Surrogate-model predictions

* α2-Ti3Al(10-10) on top of orthorhombic KAuO2(010): ML-predicted r²SCAN+rVV10 (remark: this method failed a lab check: work of separation) interfacial work of separation 0.4 J/m^2
* trigonal TiTe2(0001) on top of tetragonal MoO2(101): ML-predicted r²SCAN+rVV10 interfacial work of separation 0.7 J/m^2
* F-43m AlSb(110) on R-3m BaGeF6(01-12): ML-predicted r²SCAN+rVV10 interfacial work of separation 0.4 J/m^2
* P-3m1 Sb2Te(0001) on P42/ncm AuI(001): ML-predicted r²SCAN+rVV10 (remark: this method failed a lab check: work of separation) interfacial work of separation 0.2 J/m^2
* I4/mmm MoSi2(110) on Pm-3m ScPt3(110): ML-predicted r²SCAN+rVV10 interfacial work of separation 4.6 J/m^2
* cubic LuPd(100) on top of orthorhombic TiSi(001): ML-predicted r²SCAN+rVV10 interfacial work of separation 2.8 J/m^2
* hexagonal WC(10-10) on top of eulytite-type Bi4Ge3O12(100): ML-predicted r²SCAN+rVV10 (remark: this method failed a lab check: work of separation) interfacial work of separation 1.2 J/m^2
* orthorhombic PtGeSe(100) on top of matlockite-type PbBrF(001): ML-predicted r²SCAN+rVV10 interfacial work of separation 0.4 J/m^2